| crystal | theory | remark | result |
|---|---|---|---|
| orthorhombic Cs2S3 (110)/tetragonal ZnGeAs2 (101) heterostructure | ML-r2SCAN+rVV10 with HSE06 band edges | - | valence band offset (Cs2S3 relative to ZnGeAs2) -0.49 eV |
| hexagonal perovskite Ba5Ta4O15 (0001)/tetragonal FeGa3 (101) heterostructure | ML-r2SCAN+rVV10 with HSE06 band edges | - | valence band offset (Ba5Ta4O15 relative to FeGa3) -3.26 eV |
| rhombohedral Sr2NI (11-20)/zinc-blende ZnTe (111)B heterostructure, coincidence cell 2 | ML-r2SCAN+rVV10 with HSE06 band edges | - | valence band offset (Sr2NI relative to ZnTe) -0.05 eV |
| cubic LiCl (100)/tetragonal Sr4P2O (001) heterostructure, coincidence cell 2 | ML-r2SCAN+rVV10 with HSE06 band edges | - | valence band offset (LiCl relative to Sr4P2O) -3.76 eV |
| perovskite PrScO3 (100)/tetragonal BaHfN2 (001) heterostructure | ML-r2SCAN+rVV10 with HSE06 band edges | 4f levels left out | valence band offset (PrScO3 relative to BaHfN2) -3.16 eV |
| rhombohedral AlF3 (0001)/4H SiC (10-10) heterostructure, coincidence cell 2 | ML-r2SCAN+rVV10 with HSE06 band edges | - | valence band offset (AlF3 relative to SiC) -5.70 eV |
| P-4m2 AlInP2(001) [zincblende (100)] on I23 Bi12GeO20(110) | ML-r2SCAN+rVV10 with HSE06 band edges | - | valence band offset (AlInP2 relative to Bi12GeO20) 1.46 eV |
| X1-La2SiO5 (100)/orthorhombic GeAsSe (001) heterostructure | ML-r2SCAN+rVV10 with HSE06 band edges | - | valence band offset (La2SiO5 relative to GeAsSe) -0.43 eV |
| P21/c La2Si2O7(001) on Fm-3m CaSe(100) | ML-r2SCAN+rVV10 with HSE06 band edges | - | valence band offset (La2Si2O7 relative to CaSe) -2.71 eV |
| cubic InSb (110)/chalcopyrite AgGaTe2 (110) heterostructure, coincidence cell 2 | ML-r2SCAN+rVV10 with HSE06 band edges | - | valence band offset (InSb relative to AgGaTe2) 0.39 eV |
| trigonal MgBe2N2 (0001)/half-Heusler NdPdBi (110) heterostructure | ML-r2SCAN+rVV10 with HSE06 band edges | 4f levels left out | valence band offset (MgBe2N2 relative to NdPdBi) -2.41 eV |
| orthorhombic SrHfO3 (010)/orthorhombic BaCO3 (100) heterostructure | ML-r2SCAN+rVV10 with HSE06 band edges | - | valence band offset (SrHfO3 relative to BaCO3) 0.34 eV |